Estimates, from a fitted model

For each compound: ML-estimated band-gap energy [electron volts]; ML-estimated enthalpy of formation from the elements [eV per atom]; ML-estimated elastic modulus [gigapascals]
Bi2H3Br9 (P-3m1): 2.7 -0.57 16.7
CeFeO$_3$: 1.7 -2.88 194
AgGa$_{0.2}$In$_{0.8}$Te$_2$: 1.0 -0.30 40.2
Zn$_{0.26}$Mn$_{0.74}$Ga$_2$Se$_4$: 2.5 -0.79 56
Nb$_3$Hg$_3$Te$_2$F$_{17}$: 2.9 -2.43 33.2
Lu$_{0.6}$Pr$_{0.4}$VO$_4$: 3.4 -3.13 129
Cs$_2$Al$_3$CuSe$_6$: 2.7 -1.24 30.6
K2Cu2TeO6: 2.1 -1.38 73
Ba$_2$MgPN: 1.2 -0.95 62
Eu0.98Dy0.02VO4 (I41/amd): 3.3 -3.07 126
YTlTe$_2$: 1.0 -1.18 49.7
Cu$_2$GeS$_2$Se: 1.4 -0.36 77
Tl$_2$MnF$_6$: 3.0 -2.30 25.9
Sr2FeErSe5: 0.8 -1.66 61
ScNb$_{0.75}$V$_{0.25}$O$_4$: 3.9 -3.29 172
Tl$_{1.75}$Cu$_{3.25}$Ba$_2$Ca$_3$S$_{11}$: 1.6 -1.27 63
Cu$_{0.1}$Na$_{7.9}$CsB$_{21}$O$_{36}$: 3.7 -2.59 60
AgGaTe1.6Ni0.4: 0.9 -0.30 53
Lu$_2$O$_{2.9}$Te$_{0.1}$: 5.0 -3.85 186
Rb$_7$VHg$_6$S$_{12}$: 2.1 -0.85 23.9
As$_3$Cs$_2$RbSe$_6$: 1.8 -0.70 19.5
Cs$_{0.7}$Rb$_{0.3}$SnAsS$_5$ (P2$_1$/c, No. 14): 2.2 -0.62 27.4
TlLu$_{0.96}$Sb$_{0.04}$Te$_2$: 0.9 -1.04 50.0
InBi$_2$Se$_{0.15}$S$_{3.85}$Cl: 1.5 -0.61 52